Estimates, from a fitted model

Columns: ML-estimated bandgap [electron volts]; ML-estimated Debye temperature [K]
GaSi6Hg3H10O20: 4.3 315
In1.6Sc0.4O3: 3.5 451
Sn2Ca2AsP3 (C2): 1.4 267
BiZnMg2AsO7: 3.6 389
Ge0.3Ca0.7Se: 2.1 272
PbV2Ti2Se11: 0.27 194
Mo0.97Mg0.03O2: 1.1 583
Er0.32Ga0.68AgTe2: 1.0 171